Every entry in this file is a machine-learned estimate of what the listed functional would return, not a calculated or measured result. Some random noise has been added.

Question: For a defect pair in zinc-blende BAs with an extra Pt atom between lattice sites next to substitutional Ni on the B site, what is the binding energy (neutral pair relative to its separate neutral parts, positive if bound) in ML-HSE06? Answer: 1.76 eV.
The ML-HSE06 neutral-pair binding energy (positive when the pair is more stable than its separate neutral parts) for the Br-on-O substitution with one Cd atom in place of a host Mg atom as its nearest neighbour in MgO is about 1.3 eV.
Within the ML-r2SCAN approximation, the interface segregation energy (referenced to the dopant inside the semiconductor, negative if the best interface site attracts it) for the S interstitial at the plane of contact between Li and Si(001) (remark: an idealized interface) takes the value -5.8 eV.
We consider Al3Sc(111) on TiSi(001) (FeB structure) with 13.5 atoms/nm² of Ti where the two meet (remark: not checked against measurements), for which the ML-r2SCAN relaxed film-substrate work of separation is 3.0 J/m².
With exchange and correlation described by ML-HSE06, the interstitial-to-cluster binding energy for the Zr interstitial added to the dopant-decorated vacancy Al2V in germanium (remark: all defects neutral) is 2.41 eV.
If you need the minimum segregation energy (interface minus semiconductor interior, at the most favourable site) for one Mg atom in place of a host Si atom at the boundary between Si(110) and a film of TaC (remark: an idealized interface), ML-r2SCAN gives about -2.9 eV.
We report the ML-HSE06 neutral binding energy (referenced to the two isolated neutral defects, positive if pairing is favoured) for a complex of one Ag atom in an interstitial position and Be occupying one Si site at nearest-neighbour separation in ZrSiO4 as 5.8 eV.
In ML-r2SCAN, the dopant segregation energy (positive if the dopant prefers the semiconductor interior to every interface site) associated with substitutional In on the Si site at the junction of Al (fcc) and Si(001) (remark: an idealized interface) is about -1.2 eV.
Our ML-HSE06 estimate of the interstitial binding energy (relative to the existing neutral cluster and a distant neutral interstitial, positive if bound) for the complex formed when a single Au interstitial joins a single Te4V defect in Si (Fd-3m) is 1.0 eV.
The entry for the Li interstitial attached to the vacancy-centred AsV cluster in Si (remark: all defects neutral) records the ML-HSE06 binding energy of the added interstitial as 1.78 eV.
For the pairing energy (isolated neutral defects minus neutral pair, positive if bound) for one Ga atom in place of a host Si atom and Sr occupying one Ge site in adjacent positions in the SiGe, ordered as zinc blende (the real alloy is random) lattice, the ML-HSE06 value is 0.82 eV.
If ML-r2SCAN+rVV10 is used for the Ir(111)-on-RuO2(101) (rutile structure) interface carrying a sheet density of 1.0e15 N atoms per cm² (remark: this method has passed no lab check, and failed one on pairs that react), the resulting interfacial work of separation is 1.2 J/m².
In the case of the Se2Si2V complex in Ge (Fd-3m), the total complex binding energy (summed formation energies of the neutral constituents minus that of the neutral cluster) from ML-HSE06 is 4.3 eV.
In the ML-r2SCAN description of a film of Pb(111) on tungsten carbide-type TaN(10-10) with 8.3e14 Mg atoms per square centimetre at the interface (remark: not checked against measurements), the relaxed separation work (lower of the values for leaving the impurity on the film or on the substrate) is about 1.2 J/m2.
Going by ML-HSE06, the pairwise binding energy for a pair of adjacent defects in rutile GeO2 comprising As on the O sublattice and interstitial Pd (remark: all defects neutral) should be 3.09 eV.
For the Sc interstitial sitting between the Mo film and the Ge(111) surface (remark: an idealized interface), the solute segregation energy (energy with the dopant at its preferred interface site less that with it in the semiconductor) expected from ML-r2SCAN is about -2.9 eV.
Question: For Te on the Si sublattice at an interface site in the Mn5Ge3 (Mn5Si3 type)/SiGe(110) stack (remark: an idealized interface), what is the best-site segregation energy (interface minus semiconductor interior) in ML-r2SCAN? Answer: -2.0 eV.
